Surrogate-model predictions

Fm-3m NiSi2(110) on P6/mmm SrPd5(0001) was studied in ML-predicted r²SCAN+rVV10, where its work of separation per unit area equals 3.63 J/m².
Within ML-predicted r²SCAN+rVV10, TiSi2(010) (Cmcm) on a Mo3Ga(100) (Pm-3n) substrate is found to have a work of separation per unit area of 4.78 J/m².
Within ML-predicted r²SCAN+rVV10, Ca4Sb2O(001) (I4/mmm) on a GaO2H(100) (Pnma) substrate is found to have a work of separation per unit area of 0.91 J/m².
Within ML-predicted r²SCAN+rVV10, Pd(001) on MoB2(01−12) (rhombohedral MoB2 structure) (remark: this method has passed no lab check, and failed one on pairs that react) is found to have an interface separation energy of 4.21 J/m².